{"compound": "film of CuTa on a-HfO2", "method": "ML-r2SCAN meta-GGA", "remark": "a learned potential made the glass; this method failed a lab check", "Φ_m,eff [eV]": 3.87}
{"compound": "CuMnIn4Se8", "space_group": "R3m", "method": "ML-r2SCAN+rVV10", "incompressibility [GPa]": 67}
{"compound": "(0 1 1) Pd4PbGeAs2 surface", "space_group": "Pm, no. 6", "method": "ML-BEEF-vdW, on RPBE's structures", "ΔE_CO* (BEEF-vdW) [eV]": -0.51}
{"compound": "NaCaAsO4", "space_group": "Pnma", "method": "ML-r2SCAN meta-GGA", "m_e* [m_0]": 0.49}